Estimates for ideal, clean interfaces

{"formula": "P42/mnm MoO2(001) on P213 RhSi(110)", "xc": "surrogate r2SCAN+rVV10", "work of separation [J/m²]": 1.95}
{"formula": "orthorhombic PtGe(011) deposited on tetragonal TaO2(110)", "xc": "surrogate r2SCAN+rVV10", "work of separation [J/m²]": 1.14}
{"formula": "tetragonal WSi2(001) deposited on orthorhombic MoP2(010)", "xc": "surrogate r2SCAN+rVV10", "work of separation [J/m²]": 2.41}
{"formula": "P6222 TaGe2(0001) on P4/mmm FePt(001)", "xc": "surrogate r2SCAN+rVV10", "work of separation [J/m²]": 4.52}
{"formula": "Heusler Co2MnSn(111) deposited on fcc Cu(100)", "xc": "surrogate r2SCAN+rVV10", "work of separation [J/m²]": 3.35}
{"formula": "TiSi2(010) (Fddd) deposited on cubic CdS(100)", "xc": "surrogate r2SCAN+rVV10", "remark": "this method failed a lab check: work of separation", "work of separation [J/m²]": 1.35}
{"formula": "I4/mcm Ta5Si3(211) on Pm-3n Mo3Ge(100)", "xc": "surrogate r2SCAN+rVV10", "work of separation [J/m²]": 4.53}
{"formula": "hexagonal PtSn(10-11) deposited on hexagonal Al5C3N(0001)", "xc": "surrogate r2SCAN+rVV10", "remark": "this method failed a lab check: work of separation", "work of separation [J/m²]": 1.68}
{"formula": "tetragonal PaAs2(001) deposited on orthorhombic RuB2(110)", "xc": "surrogate r2SCAN+rVV10", "work of separation [J/m²]": 2.21}
{"formula": "P63/mmc Ti2GaN(10-10) on Pnma PtSi(101)", "xc": "surrogate r2SCAN+rVV10", "work of separation [J/m²]": 2.08}
{"formula": "P-6m2 TaN(11-20) on Pnma YCuS2(001)", "xc": "surrogate r2SCAN+rVV10", "remark": "this method failed a lab check: work of separation", "work of separation [J/m²]": 1.38}
{"formula": "tetragonal CuAl2(101) deposited on tetragonal TiAl(101)", "xc": "surrogate r2SCAN+rVV10", "work of separation [J/m²]": 2.92}
{"formula": "bcc Na(110) deposited on rhombohedral Pt3Te4(0001)", "xc": "surrogate r2SCAN+rVV10", "work of separation [J/m²]": 1.02}
{"formula": "orthorhombic GeSe(100) deposited on tetragonal CdAs2(110)", "xc": "surrogate r2SCAN+rVV10", "work of separation [J/m²]": 0.74}
{"formula": "cubic LaRu2(111) deposited on rhombohedral B13C2(01-15)", "xc": "surrogate r2SCAN+rVV10", "work of separation [J/m²]": 3.21}
{"formula": "Im-3m W(111) on I4/mmm Pr2O2Te(103)", "xc": "surrogate r2SCAN+rVV10", "remark": "this method failed a lab check: work of separation", "work of separation [J/m²]": 1.97}
{"formula": "antifluorite Rh2P(111) deposited on body-centered tetragonal In(001)", "xc": "surrogate r2SCAN+rVV10", "work of separation [J/m²]": 2.18}
{"formula": "hexagonal Ti(10-11) deposited on tetragonal Hf3Te2(001)", "xc": "surrogate r2SCAN+rVV10", "work of separation [J/m²]": 1.93}
{"formula": "Pm-3n V3Sn(100) on C2/c SrGeO3(10-1)", "xc": "surrogate r2SCAN+rVV10", "remark": "this method failed a lab check: work of separation", "work of separation [J/m²]": 1.49}
{"formula": "AgMg(110) on a SiO2(101) (α-cristobalite structure) substrate", "xc": "surrogate r2SCAN+rVV10", "remark": "this method failed a lab check: a work of adhesion's change between two substrates", "work of separation [J/m²]": 0.28}
{"formula": "Sr(111) on an YVO4(100) (zircon structure) substrate", "xc": "surrogate r2SCAN+rVV10", "remark": "this method failed a lab check: a work of adhesion's change between two substrates", "work of separation [J/m²]": 1.34}
{"formula": "orthorhombic KAuO2(010) deposited on cubic ZnGa2O4(100)", "xc": "surrogate r2SCAN+rVV10", "work of separation [J/m²]": 0.98}
{"formula": "L12 ScRh3(100) deposited on orthorhombic Gd3NbO7(010)", "xc": "surrogate r2SCAN+rVV10", "remark": "this method failed a lab check: work of separation", "work of separation [J/m²]": 1.26}
{"formula": "P-62m CaAgAs(10-10) on P312 SrGeTeO6(11-22)", "xc": "surrogate r2SCAN+rVV10", "work of separation [J/m²]": 1.58}
{"formula": "trigonal PtSe2(0001) deposited on monoclinic Ir4Si5(10-1)", "xc": "surrogate r2SCAN+rVV10", "work of separation [J/m²]": 1.09}
{"formula": "SiO2(100) (P4_12_12) deposited on tetragonal Li2CN2(101)", "xc": "surrogate r2SCAN+rVV10", "work of separation [J/m²]": 1.37}
{"formula": "fcc Co(111) deposited on orthorhombic CrB(010)", "xc": "surrogate r2SCAN+rVV10", "work of separation [J/m²]": 5.74}
{"formula": "fcc Ag(110) deposited on orthorhombic LaRh(010)", "xc": "surrogate r2SCAN+rVV10", "work of separation [J/m²]": 2.06}
{"formula": "cubic LaSn3(100) deposited on orthorhombic PbBr2(100)", "xc": "surrogate r2SCAN+rVV10", "remark": "this method failed a lab check: work of separation", "work of separation [J/m²]": 0.76}
{"formula": "hexagonal AgCoO2(0001) deposited on cubic C(100)", "xc": "surrogate r2SCAN+rVV10", "work of separation [J/m²]": 2.33}
{"formula": "cubic ZnSe2(110) deposited on cubic MgSe2(110)", "xc": "surrogate r2SCAN+rVV10", "work of separation [J/m²]": 1.44}
{"formula": "hexagonal Li3As(0001) deposited on cubic AlP(111)B", "xc": "surrogate r2SCAN+rVV10", "work of separation [J/m²]": 0.64}